Predictions of a model fitted to DFT for possibly hypothetical materials (not calculations)

[ML-r2SCAN meta-GGA] V3Pd contact on 6H-SiC(000-1): energy per unit interface area = 1.43 J m-2
[ML-r2SCAN+rVV10] Im-3m Na(110) on P63mc ZnS(10-10) [4H polytype], fit 3 (remark: this method failed a lab check): interfacial work of separation = 0.82 J m-2
[ML-r2SCAN meta-GGA] Ta3VW6 in P21/m, (100) surface: surface energy σ = 3.43 J m-2
[an ML model of the study of adsorption in HSE06+D4 (starting from r2SCAN's structures)] Ag2CdSnTe4 in I-42m, (102) surface: energy of adsorption of CO from the D4-corrected HSE06 hybrid functional = -0.38 eV
[an ML model of a learned potential] a-SiMgSrON (25.5 at.% Si, 9.2 at.% Mg, 7.1 at.% Sr, 39.5 at.% O and 18.6 at.% N): volumetric mass density = 3.09 g/cm³
[ML-r2SCAN+rVV10] Sn in R-3m, single niobium impurity atom: ΔH_sol (elemental solute reference) = 2.31 eV
[ML-r2SCAN with HSE06 band edges] LuSi contact on ZnO(000-1) (remark: this method failed a lab check): electron barrier height = -0.10 eV
[ML-r2SCAN+U] PuVAgAuO7 in Cc: electron band mass = 7.0 mₑ
[ML-r2SCANh] TlGaSi3O8 in P-1: optical dielectric constant = 2.73
[ML-r2SCAN meta-GGA] Ba2In2O4(O2) in Amm2, (001) surface plane: surface energy σ = 0.78 J m-2
[ML-r2SCAN+U] Mn2Co3Ge2As2O16 in R-3m: compression modulus = 185 GPa
[ML-HSE06 hybrid DFT] K2TcCOBr5 in Pnma, (100) surface plane, from the bulk band edges: valence band maximum below the vacuum level = 6.75 eV
[ML-r2SCAN meta-GGA] HoAl31O48 in P1, (20-1) surface: surface energy σ = 1.73 J m-2
[ML-r2SCAN meta-GGA] AlGeCN in P3m1, (11-20) surface plane, from the bulk band edges: valence band maximum below the vacuum level = 5.68 eV
[ML-r2SCAN meta-GGA] Mg6Te2SeSO2 in P-4m2: hole effective mass mh* = 0.70 mₑ
[ML-HSE06 hybrid DFT] RhSb2 in P21/c, Te on Sb's site (remark: further charges may be stable): (+/0) thermodynamic transition level above the valence band edge = 0.20 eV
[ML-r2SCAN+rVV10] Sr3Be2O5 in P2_1/c: predicted energy gap = 4.38 eV
[ML-r2SCAN meta-GGA] Ti12Mn4In4CN4 in P-3m1: predicted energy gap = 0.00 eV
[ML-r2SCAN meta-GGA] Sc3Ag9Pd4Pt2 in R-3m: predicted energy gap = 0.00 eV
[ML-r2SCAN+rVV10 with HSE06 band edges] zinc-blende ZnTe(100)/zircon-type HfSiO4(100) heterointerface: valence-band offset (ZnTe minus HfSiO4) = 4.65 eV
[ML-r2SCAN meta-GGA] a-Si-Hf-Sn-O (cation ratio Si:Hf:Sn = 48:45:7) (remark: a learned potential made the glass): static dielectric constant ε0 = 9.2
[ML-RPBE] IrPtTi in Fdd2, (131) surface plane: RPBE ΔE_ads(*H) = -0.57 eV
[ML-r2SCAN meta-GGA] Pa2W3Al4 in P2_1/c: shear modulus G = 75 GPa
[ML-r2SCAN meta-GGA] crystalline MoN gate electrode on a-SiO2 (remark: a learned potential made the glass): unrelaxed W_sep = 1.12 J m-2
[ML-r2SCAN+U] Cs2TlNi3O3 in I-4: compression modulus = 26.9 GPa
[ML-r2SCAN+U] Ni24Bi3O34 in Pmmm: formation energy per atom = -1.12 eV atom⁻¹
[ML-r2SCAN+rVV10 with HSE06 band edges] tetragonal ZrSiS(001) on a cubic BAs(110) substrate (remark: this method failed a lab check): electron barrier height = 1.21 eV
[ML-r2SCAN+rVV10] a-SiAlON (32.6 at.% Si, 7.7 at.% Al, 25.7 at.% O and 34 at.% N) (remark: a learned potential made the glass): formation energy relative to the pure elements = -1.84 eV atom⁻¹
[ML-r2SCAN meta-GGA] Mg2IrGa2 in I4_1/amd: formation energy per atom = -0.39 eV atom⁻¹
[ML-r2SCAN meta-GGA] Zr3Ta2N6 in R-3m: predicted energy gap = 0.00 eV
[ML-r2SCAN meta-GGA] Mg4SiS2 in Cmcm, neutral S vacancy, S-rich: defect formation energy = 4.40 eV
[ML-r2SCAN meta-GGA] Au2SnP2 in Cmcm, (061) surface plane: surface energy σ = 0.58 J m-2